Predictions of a model fitted to DFT for materials that may not exist (not simulated directly):

When Be2Sr2GeSe5S3 (Cmcm) is calculated with ML-r²SCAN with spin–orbit coupling, the SOC-induced valence-band spin splitting is 0.0 meV.

When Sn3Rb2KH3 (Cm) is calculated with ML-r²SCAN with spin–orbit coupling, the SOC-induced valence-band spin splitting is 1.8 meV.